Estimates, from a fitted model

For each compound: ML-estimated polycrystalline bulk modulus [GPa]; ML-estimated average volume per atom [Å³]; ML-estimated linear thermal expansivity [10⁻⁶/K]; ML-estimated formation enthalpy [eV atom⁻¹]; ML-estimated heat conductivity [W/(m K)]
LuNb<sub>3</sub>O<sub>9</sub>: 146 12.03 7.2 -3.11 1.80
AsB<sub>24</sub>O<sub>41</sub>: 54 10.35 12.6 -2.58 8.6
La<sub>2</sub>NiO<sub>10</sub>SeZr<sub>2</sub>: 117 13.29 10.9 -2.93 1.78
RbCl0.85F0.15: 18.1 33.8 37.4 -2.29 1.42
AlF<sub>6</sub>Tm: 61 14.47 7.2 -4.14 4.75
F<sub>4</sub>Na<sub>2</sub>Zn: 52 12.51 21.6 -2.88 2.57
Ge<sub>3</sub>MgNi: 87 17.01 14.9 -0.24 29.5
B<sub>6</sub>Mn: 227 7.26 7.2 -0.21 29.0
Cu<sub>0.29</sub>Ni<sub>0.71</sub>Se<sub>2</sub>: 78 18.40 12.7 -0.29 5.7
Ba<sub>2</sub>Cu<sub>2</sub>O<sub>2</sub>PdSe<sub>2</sub> (I4/mmm): 64 18.71 16.0 -1.47 1.38
Nb<sub>2</sub>S<sub>9</sub>: 18.0 22.6 19.9 -0.66 3.30
Gd<sub>2</sub>S<sub>7</sub>Sn<sub>2</sub>: 72 21.7 11.8 -1.35 0.99
HgS<sub>4</sub>Sb<sub>2</sub>: 24.9 24.6 17.1 -0.27 0.84
CeP<sub>12</sub>Tm<sub>4</sub>: 83 19.49 9.5 -1.05 2.45
AlCMn<sub>2</sub>: 137 11.31 11.6 -0.20 17.1
Na<sub>3</sub>Te: 19.2 29.6 36.3 -0.83 8.9
K<sub>1.3</sub>Na<sub>0.7</sub>MgC<sub>2</sub>O<sub>6</sub>: 56 11.93 21.6 -2.14 2.14
STe (Pm-3m): 20.8 27.3 26.0 0.00 2.18
Ta<sub>0.38</sub>W<sub>0.62</sub>: 268 16.61 5.7 -0.09 98
BaBrO<sub>5</sub>PTb<sub>2</sub>: 74 17.05 13.9 -3.30 1.59
NdFeAsO<sub>0.75</sub>F<sub>0.25</sub>: 96 17.06 13.7 -1.94 2.62
Zn3NiO4 (Pm-3m): 174 9.85 12.8 -1.62 8.3
CuPt6: 262 14.66 9.6 -0.04 59
Br<sub>3</sub>Ge<sub>3</sub>I<sub>5</sub>La<sub>6</sub>: 22.1 34.7 21.2 -1.66 0.98
Ca1.01Sn0.909Pb0.101Fe0.01Si0.98O5: 119 12.25 8.1 -2.80 3.14
GdPd<sub>3</sub>B<sub>0.4224</sub>Ta<sub>0.0176</sub> (Pm-3m): 147 16.01 12.0 -0.80 17.2
BaCrNi<sub>2</sub>P<sub>2</sub>Sb<sub>2</sub>: 75 19.75 13.5 -0.60 9.3
Co<sub>4</sub>LaTi: 125 14.83 11.2 -0.23 12.6
V2BaSiO8: 62 13.91 8.1 -2.81 2.74
As<sub>2</sub>EuRu<sub>2</sub>: 58 18.80 15.3 -0.75 11.1
Si<sub>2</sub>Yb: 84 18.34 13.5 -0.55 20.5
AgAl<sub>3</sub>BiO<sub>14</sub>P<sub>3</sub>: 79 13.21 5.7 -2.60 1.67